Estimated by a model fitted to DFT

| Formula | Space group | Case | Functional | Result |
|---|---|---|---|---|
| monoclinic HfO2 | P21/c | Al on Hf's site next to interstitial Be | ML-estimated HSE06 | complex binding energy for total charge -1 0.69 eV |
| monoclinic ZrO2 | - | nearest-neighbor pair of substitutional P on the Zr sublattice and an Al atom occupying a Zr site | ML-predicted HSE06 | complex binding energy for total charge +3 0.48 eV |
| 4H-SiC | - | P on C's site next to S on Si's site | surrogate HSE06 | binding energy of the +1 complex 1.03 eV |